Estimates for ideal, clean interfaces

Formula & Method & Remark & Ideal work of separation [J/m^2] \\
\hline
ScPt(110) [Pm-3m] on a lanthanum tantalate (100) [P2_1/c] substrate & estimated r2SCAN+rVV10 & this method failed a lab check: work of separation & 1.4 \\
scandium monosulfide (100) [Fm-3m] on a scandium antimonide (100) [Fm-3m] substrate & estimated r2SCAN+rVV10 & - & 0.6 \\
silver molybdate (111) [Fd-3m] on a platinum tetrafluoride (110) [Fdd2] substrate & estimated r2SCAN+rVV10 & - & 1.4 \\
silver(100) [Fm-3m] on a BaPd(111) [Cmcm] substrate & estimated r2SCAN+rVV10 & - & 1.5 \\
P6322 Ni3N(0001) on P-3m1 ZrTe2(0001) & estimated r2SCAN+rVV10 & - & 1.5 \\
terbium(0001) [P6_3/mmc] on a thorium disulfide (001) [Pnma] substrate & estimated r2SCAN+rVV10 & this method failed a lab check: work of separation & 2.4 \\
YGe3(010) [Cmcm] on a nickel subsulfide (10-11) [R32] substrate & estimated r2SCAN+rVV10 & - & 2.5 \\
magnesium(10-10) [P6_3/mmc] on a boron(01-12) [R-3m] substrate & estimated r2SCAN+rVV10 & this method failed a lab check: work of separation & 2.7 \\
Zr5Al3C(10-11) [P6_3/mcm] on a BaCu2Se2(001) [Pnma] substrate & estimated r2SCAN+rVV10 & this method failed a lab check: work of separation & 3.2 \\
lithium sulfide (110) [Fm-3m] on a niobium iron antimonide (110) [F-43m] substrate & estimated r2SCAN+rVV10 & - & 1.4 \\
barium titanate (100) [Amm2] on an antimony selenide (101) [Pnma] substrate & estimated r2SCAN+rVV10 & - & 0.5 \\
P6/mmm TiB2(10-12) on C2/m Ni3Sn4(001) & estimated r2SCAN+rVV10 & - & 3.1 \\
silver(001) deposited on titanium disilicide (111) (C54 type) & estimated r2SCAN+rVV10 & this method has passed no lab check, and failed one on pairs that react & 1.8 \\
titanium trialuminide (112) [I4/mmm] on a BaMoO3(100) [Pm-3m] substrate & estimated r2SCAN+rVV10 & - & 2.2 \\
Ba3SnO(100) [Pm-3m] on a calcium(110) [Fm-3m] substrate & estimated r2SCAN+rVV10 & - & 1.2 \\
Pm-3m TaIr3(111) on P63/mmc Cr2AlC(0001) & estimated r2SCAN+rVV10 & - & 6.4 \\
P63/mmc Co(0001) on R-3m KLuS2(10-11) & estimated r2SCAN+rVV10 & this method failed a lab check: work of separation & 1 \\
BaAg5(0001) [P6/mmm] on a potassium phosphide (10-10) [P6_3/mmc] substrate & estimated r2SCAN+rVV10 & this method failed a lab check: work of separation & 0.8 \\
Fddd RuGa2(001) on R-3m CaGa2As2(10-14) & estimated r2SCAN+rVV10 & - & 1.5 \\
Cmcm CaTi2O4(001) on Ccce AuSn4(110) & estimated r2SCAN+rVV10 & - & 1.3 \\
beryllium(0001) deposited on Ti-terminated tetragonal perovskite-structured lead titanate (100) & estimated r2SCAN+rVV10 & this method failed a lab check: a work of adhesion's change between two substrates & 1.2 \\
potassium(100) [Im-3m] on a HZO(101) [P-1] [baddeleyite (-101)] substrate & estimated r2SCAN+rVV10 & this method failed a lab check: work of separation & 0.7 \\
palladium(100) [Fm-3m] on a Ba2ZrO4(001) [I4/mmm] substrate & estimated r2SCAN+rVV10 & this method failed a lab check: work of separation & 1.2 \\
lutetium nitride (100) [Fm-3m] on a lanthanum nitride (100) [Fm-3m] substrate & estimated r2SCAN+rVV10 & - & 0.9 \\
tantalum hemicarbide (0001) [P-3m1] on a CoPt(001) [P4/mmm] substrate & estimated r2SCAN+rVV10 & - & 6.1 \\
P4/mmm MnGa(001) on P63/mmc CuAlO2(10-10) & estimated r2SCAN+rVV10 & this method failed a lab check: work of separation & 1.9 \\
dizirconium silicide (101) [I4/mcm] on a PtSb(10-11) [P6_3/mmc] substrate & estimated r2SCAN+rVV10 & - & 3.4 \\
Fm-3m Li2O(111) on Fd-3m Ge(110) & estimated r2SCAN+rVV10 & - & 0.4 \\
cesium hexachlorostannate (100) [Fm-3m] on a zirconia(100) [Pca2_1] substrate & estimated r2SCAN+rVV10 & - & 0.3 \\
iron(110) [Im-3m] on a NaInSe2(11-20) [R-3m] substrate & estimated r2SCAN+rVV10 & this method failed a lab check: work of separation & 1.9 \\
lutetium(10-11) [P6_3/mmc] on a molybdenum ditelluride (0001) [P6_3/mmc] substrate & estimated r2SCAN+rVV10 & this method failed a lab check: work of separation & 1.7 \\
Pnma Ir2Si(010) on Fm-3m BaO(100) & estimated r2SCAN+rVV10 & this method failed a lab check: work of separation & 0.8 \\